Calculated results with some random noise added

approximate HSE06 gives the Cu interstitial [+2] in HfO2 (polar orthorhombic, unpaired electrons: 1) an activation energy for migration (along [0 0 1]) of 2.11 eV.
approximate HSE06 predicts that the N_C–V_C complex [+2] in SiC in P63mc (4H, unpaired electrons: 1) has a long-range migration barrier (within the (0 0 1) plane) of 4.57 eV.